| crystal | space group | functional | smallest vertical gap relative to the band gap Eg, both from DD-r2SCANH [eV] |
|---|---|---|---|
| CdMgS2 | I-42d | ML-DD-r2SCANH with spin-orbit coupling | 0.000 |
| RbY3F10 | Fm-3m | ML-DD-r2SCANH with spin-orbit coupling | 0.006 |
| In3CoS6 | P21/c | ML-DD-r2SCANH with spin-orbit coupling | 0.066 |
| PbK2Si | I-42d | ML-DD-r2SCANH with spin-orbit coupling | 0.048 |